Surrogate-model predictions for known or invented materials (not calculations):

| crystal | space group | system | theory | remark | result |
|---|---|---|---|---|---|
| SrZr₀.₂₅Sn₀.₇₅O₃/La₀.₅Y₀.₅ScO₃ heterojunction, (001) orientation, at the in-plane lattice constant of PbSn₀.₇₅Ti₀.₂₅O₃ | - | - | an ML model of a dielectric-dependent hybrid+SOC | this method failed a lab check | valence band offset (SrZr₀.₂₅Sn₀.₇₅O₃ relative to La₀.₅Y₀.₅ScO₃) -0.66 eV |
| Fm-3m Na2S(111) on Pmc21 AlInN2(010) [wurtzite (10-10)] | - | - | ML-r²SCAN+rVV10 with HSE06 band edges | - | valence band offset (Na₂S relative to AlInN₂) -0.82 eV |
| 1L ZrSe₂/TaSe₂ interface | - | - | ML-r²SCAN+rVV10 with HSE06 band edges | this method failed a lab check | n-SBH 0.64 eV |
| Na₇Cd₅ | C2/m, no. 12 | neutral Cd-site vacancy (V_{Cd}), Cd-rich chemical potentials | ML-r²SCAN+rVV10 | - | E_form 0.42 eV |
| amorphous Ge₁₆Sb₁₄Te₅₅Se₁₅ | - | - | ML-r²SCAN+rVV10 | a learned potential made the glass | mass density 5.39 g/cm3 |
| MgHfNi₂C₂ | I4̄2d, no. 122 | - | ML-DFT (r2SCAN) | without LO-TO splitting | highest optical phonon frequency at Γ 847 cm-1 |
| SrCa₂Rh₆O₁₂ | P23, no. 195 | - | ML-r²SCAN+rVV10 | - | conduction-band effective mass 2.41 m_e |
| W(110) in contact with NaTaO₃(001) | - | - | ML-r²SCAN+rVV10 with HSE06 band edges | - | n-SBH 0.18 eV |
| PaNBr | R3̄m, no. 166 | - | ML-hybrid DFT (HSE06) | - | predicted band gap 0.25 eV |
| TiP₂S₆ | R3, no. 146 | Cl on the S site (Cl_{S}) | ML-r²SCAN with HSE06 band edges | further charges may be stable | (+1/0) level relative to the valence band maximum 1.49 eV |
| TlSbS₂ | R3̄, no. 148 | - | ML-DFT (r2SCAN) | - | average LTC at room temperature excluding isotope scattering, from r2SCAN Boltzmann transport calculations 0.55 W/(m·K) |
| Y₄CuBi | P2₁/m, no. 11 | - | ML-PBEsol+SOC | - | room-temperature resistivity 159 μΩ-cm |
| Hf6GaNiBi | P-62m | neutral Ni vacancy, Ni-rich | ML-DFT (r2SCAN) | - | E_form 2.06 eV |
| SmRu2CP | Cmcm | neutral P vacancy, P-rich | ML-DFT (r2SCAN) | - | E_form 4.11 eV |
| Cs3Cu10Bi9S20 | P21 | - | ML-HSEsol | without LO-TO splitting | highest optical phonon frequency at Γ 357 cm-1 |
| Mg3MoN4 | Pmn21 | C on N's site | ML-hybrid DFT (HSE06) | further charges may be stable | (0/−1) level relative to the valence band maximum 1.64 eV |
| YCrSiO₅ | Cc, no. 9 | N on the O site (N_{O}) | ML-hybrid DFT (HSE06) | further charges may be stable | (0/−1) level relative to the valence band maximum 1.88 eV |
| ZrNi/InAs(100) interface | - | - | ML-r²SCAN with HSE06 band edges | this method failed a lab check | n-SBH -0.45 eV |
| K₃Mg₂MnF₉ | P3̄m1, no. 164 | - | ML-r²SCAN+U and HSE06 | - | static dielectric constant 8.1 |
| K₂Pd₂USe₄ | C2/m, no. 12 | - | ML-r²SCAN+rVV10 | - | B0 38.3 GPa |
| I4/mmm TiH2(101) on Cmc21 Si2N2O(010) | - | - | ML-r²SCAN+rVV10 with HSE06 band edges | this method failed a lab check | n-SBH 3.94 eV |
| Mo8Si | I4/mmm | (110) surface | ML-DFT (r2SCAN) | - | surface energy γ 2.68 J m-2 |
| MgO | P63mc | (10-10) surface, from the bulk band edges | ML-DFT (r2SCAN) | - | ionization potential (IP) 6.04 eV |
| BaHf₃Cu₂NiS₈ | P1̄, no. 2 | - | ML-DFT (r2SCAN) | - | B0 64 GPa |